Estimated by a model fitted to DFT

According to surrogate hybrid DFT (HSE06), a silicon–copper defect pair (Si_Sr–Cu_i) in tetragonal SrTiO3 has a binding energy Eb (positive means attraction) for Fermi energy at the conduction band edge of 0.74 eV.

At the estimated hybrid DFT (HSE06) level, a carbon–gallium defect pair (C_N–Ga_N) in wurtzite AlN (remark: shallow levels aren't counted) shows an acceptor ionization energy (0/-1) of 3.07 eV.

At the estimated hybrid DFT (HSE06) level, a carbon–yttrium defect pair (C_N–Y_B) in cubic BN (F-43m) (remark: shallow levels aren't counted) shows an ε(+2/+1) − Ev of 0.23 eV.

At the ML-hybrid DFT (HSE06) level, a vacancy–nitrogen defect pair (V_O–N_i) in β-Ga2O3 (C2/m) shows a binding energy Eb (positive means attraction) for neutral defects of 1.63 eV.

According to surrogate hybrid DFT (HSE06), an oxygen–chlorine defect pair (O_N–Cl_i) in wurtzite GaN (remark: shallow levels aren't counted) has an ε(+2/+1) − Ev of 1.6 eV.

According to ML-predicted DFT (r2SCAN), tellurium diffusing interstitially in orthorhombic Si2N2O (Cmc21) (neutral) has a migration barrier of 0.8 eV.

According to ML-estimated hybrid DFT (HSE06), a phosphorus–vacancy defect pair (P_In–V_Ga) in CuAu-I ordered In0.5Ga0.5As (P-4m2) (alloy with ordered site occupancy) (remark: shallow levels aren't counted) has an acceptor ionization energy (0/-1) of 0.31 eV.

At the ML-hybrid DFT (HSE06) level, Na on Zn's site next to O on In's site in InGaZnO4 (P2/m) (an ordered alloy) shows a binding energy Eb (positive means attraction) for Na_Zn^{-1} + O_In^{+2} -> (Na_Zn-O_In)^{+1} of 1.31 eV.

At the ML-predicted hybrid DFT (HSE06) level, a scandium–tin defect pair (Sc_La–Sn_La) in hexagonal La2O3 (P-3m1) shows a binding energy Eb (positive means attraction) for neutral defects of 0.14 eV.

At the ML-predicted hybrid DFT (HSE06) level, Ba on Si's site next to interstitial H in 3C-SiC (F-43m) shows a binding energy Eb (positive means attraction) for Ba_Si^{-2} + H_i^{+1} -> (Ba_Si-H_i)^{-1} of 2.56 eV.

According to ML-hybrid DFT (HSE06), a silver–titanium defect pair (Ag_Zr–Ti_Zr) in monoclinic ZrO2 (P21/c) (remark: shallow levels aren't counted) has an ε(-3/-4) − Ev of 4.45 eV.

At the ML-predicted hybrid DFT (HSE06) level, N on Sb's site next to P on Ga's site in zinc-blende GaSb (F-43m) shows a binding energy Eb (positive means attraction) for Fermi energy at the conduction band edge of 0.73 eV.